Machine-learning estimates for known or invented materials

Q: What does ML-DFT-r2SCAN give for Cu1 H1 Li1 O5 S1 (P21/m, monoclinic)?
A: The effective mass of holes is 7.5 m0.

Task: estimate the ML-r2SCAN+U result for Na1 O4 Rb1 Y2 (P-1, triclinic) (at 300 K).
Answer: isotope-pure lattice thermal conductivity (LTC) 4.8 W/(m K)

Q: What does an ML model of a dielectric-dependent hybrid + SOC give for KTaO3/GdAlO3 on SrTiO3(001) (remark: this method failed a lab check)?
A: The band offset VBM(KTaO3) − VBM(GdAlO3) is -0.09 eV.

Task: estimate the ML-DFT-r2SCAN result for BaTi3 on amorphous HfSiO4 (remark: a learned potential made the glass).
Answer: work of separation with slabs frozen at the interface geometry 2.32 J/m^2

Q: What does ML-DFT-HSE06 give for tin(IV) carbonate (P21/c, monoclinic)?
A: The enthalpy of formation is -1.42 eV atom⁻¹.

Q: What does ML-DFT-r2SCAN give for Gd2 Ni17(10-11) (R-3m, rhombohedral)?
A: The surface energy γ is 2.08 J/m^2.

Q: What does ML-r2SCAN+rVV10 give for a-La–Hf–O–N (27.3 at.% La, 11.2 at.% Hf, 57.8 at.% O and 3.7 at.% N) (remark: a learned potential made the glass)?
A: The mass density ρ_m is 7.08 g cm⁻³.

Task: estimate the ML-HSE06 + SOC result for the junction between InGaAs (In fraction 0.4375) and GaAsP (P fraction 0.1875) (substrate: GaAs(001)) (remark: this method failed a lab check).
Answer: band offset CBM(GaAs0.8125P0.1875) − CBM(In0.4375Ga0.5625As) 0.44 eV

Q: What does ML-r2SCAN+rVV10 give for Fm-3m Tl2PtCl6(111) on R-3m Sr2NI(0001), fit 2 (remark: this method failed a lab check)?
A: The work of separation (WoS) is 0.26 J/m^2.

Q: What does ML-r2SCAN+rVV10 give for ZnCl2·4H2O (Pbcn, orthorhombic)?
A: The effective mass of holes is 4.4 m0.

Task: estimate the ML-DFT-r2SCAN result for the neutral N vacancy in Fe3 N1 Pt1 (Cmcm, orthorhombic) (N-rich).
Answer: defect formation enthalpy ΔH_f 0.94 eV

Q: What does ML-DFT-PBEsol give for Hf1 O24 Ra8 Ti7(213) (I4mm, tetragonal)?
A: The surface energy γ is 1.10 J/m^2.

Task: estimate the ML-DFT-r2SCAN result for dichromium boride (Cmcm, orthorhombic).
Answer: modulus of rigidity 199 GPa

Q: What does ML-r2SCAN on a learned potential's paths give for Ca_{i} diffusion in Ca20 Mg4 S21 Te3 (C2/m, monoclinic) (ion charge: 1, path: the easiest)?
A: The migration energy barrier is 1.18 eV.

Q: What does ML-DFT-HSE06 give for a substitutional Se impurity at the Sn site in La2 S5 Sn1 (Pbam, orthorhombic) (remark: further charges may be stable)?
A: The (1+/0) charge transition level above the VBM is 0.22 eV.

Q: What does ML-DFT-r2SCAN give for a dilute Ta impurity in bcc vanadium?
A: The heat of solution ΔH_sol from the pure element is 0.11 eV.